Machine-learning estimates, not calculations

the cubic TmTl(100)/orthorhombic GeS(100) interface was studied in ML-r2SCAN+rVV10 (remark: this method failed a lab check: work of separation), where its work of separation equals 2.3 J/m².

Within ML-r2SCAN+rVV10, the cubic Y2C3(110)/cubic FeCo(110) interface is found to have a work of separation of 2.5 J/m².

Within ML-r2SCAN+rVV10, the orthorhombic ScGe(111)/orthorhombic P(010) interface (remark: this method failed a lab check: work of separation) is found to have a work of separation of 0.9 J/m².

the hexagonal WN(10-10)/orthorhombic Sc2S3(001) interface was studied in ML-r2SCAN+rVV10 (remark: this method failed a lab check: work of separation), where its work of separation equals 0.6 J/m².

the orthorhombic Ni2Si(001)/cubic FeNi3(100) interface was studied in ML-r2SCAN+rVV10, where its work of separation equals 4.8 J/m².

the monoclinic Ga2Se3(010)/rhombohedral ZnSnO3(11-20) interface was studied in ML-r2SCAN+rVV10, where its work of separation equals 0.9 J/m².

the cubic NiSi2(111)/cubic SrTl(110) interface was studied in ML-r2SCAN+rVV10, where its work of separation equals 1.8 J/m².

Within ML-r2SCAN+rVV10, the tetragonal Zr3Te(110)/orthorhombic RuB2(110) interface is found to have a work of separation of 4.8 J/m².